Estimates for ideal, clean interfaces

{"formula": "Mg(10-11) on an YNi2(100) substrate", "xc": "estimated r²SCAN+rVV10", "work of separation W_sep [J/m^2]": 2.3}
{"formula": "Fe(100) on a LaOCl(001) substrate", "xc": "estimated r²SCAN+rVV10", "remark": "this method failed a lab check: work of separation", "work of separation W_sep [J/m^2]": 0.59}
{"formula": "Si(100) on a BiInO3(110) substrate", "xc": "estimated r²SCAN+rVV10", "work of separation W_sep [J/m^2]": 1.48}
{"formula": "I41/amd MoB(001) on R-3m RbLaS2(10-14)", "xc": "estimated r²SCAN+rVV10", "remark": "this method failed a lab check: work of separation", "work of separation W_sep [J/m^2]": 1.08}
{"formula": "perovskite CaSnO3(100) on a rhombohedral LaAlO3(11-20) substrate", "xc": "estimated r²SCAN+rVV10", "work of separation W_sep [J/m^2]": 3.72}
{"formula": "Dy(10-11) on a PrMg2(111) substrate", "xc": "estimated r²SCAN+rVV10", "work of separation W_sep [J/m^2]": 2.09}
{"formula": "V2GaC(0001) on a SrHCl(001) substrate", "xc": "estimated r²SCAN+rVV10", "remark": "this method failed a lab check: work of separation", "work of separation W_sep [J/m^2]": 0.77}
{"formula": "I4/mcm Fe2B(211) on I41/amd YSi2(103)", "xc": "estimated r²SCAN+rVV10", "work of separation W_sep [J/m^2]": 2.9}